Estimated by a model fitted to DFT

We ran estimated HSE06 on F on O's site next to interstitial Li in B4 ZnO and found that its binding energy (positive if they attract) (F_O(+1) + Li_i(+1) → F_O–Li_i(+2)) is -0.54 eV.
When Pd occupying one Si site in the first coordination shell of a single Pd atom replacing Si in silicon is calculated with surrogate HSE06, the stabilization energy of the pair in Pd_Si(0) + Pd_Si(0) → Pd_Si–Pd_Si(0) is 1.27 eV.
We ran ML-predicted HSE06 on a vacancy on the C site beside La at a C site in 3C-SiC and found that its binding energy (positive if they attract) (La_C(0) + v_C(+2) → La_C–v_C(+2)) is 2.57 eV.
When a nearest-neighbor pair of nitrogen substituting for oxygen and substitutional cadmium on the zirconium sublattice in monoclinic ZrO2 is calculated with ML-estimated HSE06, the complex binding energy, Cd_Zr(-1) + N_O(+4) → Cd_Zr–N_O(+3) is 2.96 eV.
When a complex of Si at an O site and Sr on the Hf site in monoclinic HfO2 is calculated with ML-predicted HSE06, the binding energy of the -3 complex is 0 eV.
When In substituting for W immediately neighbouring Be on the W sublattice in bulk 2H-WS2 is calculated with ML-HSE06, the fixed-charge binding energy (q = -2) is 0.39 eV.
We ran ML-predicted HSE06 on the Na_i defect as a nearest neighbour of Sc on the Ga sublattice in zinc-blende GaAs and found that its Fermi-level-dependent binding energy at the valence band's top is 0.1 eV.
We ran ML-predicted HSE06 on Te on O's site next to Ti on Ge's site in quartz-type GeO2 and found that its fixed-charge binding energy for Te_O(+1) + Ti_Ge(0) → Te_O–Ti_Ge(+1) is 0.61 eV.
When the first-neighbour pair formed by Si substituting for O and the Si_In substitutional defect in bixbyite In2O3 is calculated with ML-predicted HSE06, the energy released by the reaction Si_In(+1) + Si_O(+4) → Si_In–Si_O(+5) is 0.77 eV.
When a substitutional oxygen impurity at the sulfur site paired with the vanadium interstitial in 2H-MoS$_{2}$ (P6$_{3}$/mmc) is calculated with ML-HSE06, the complex binding energy for Fermi level in the middle of the gap (energy released on pairing) is 0.16 eV.
When the nearest-neighbour pair of the Hf_Ga substitutional defect and Al substituting for Ga in wurtzite GaN (P63mc) is calculated with surrogate HSE06, the energy lowering upon pairing, Al_Ga(0) + Hf_Ga(+1) → Al_Ga–Hf_Ga(+1) is 0.02 eV.
When Cu on Hf's site next to Sc on Zr's site in HfZrO4 (Pc) (an ordered alloy) is calculated with ML-estimated HSE06, the equilibrium binding energy at mid-gap is -0.1 eV.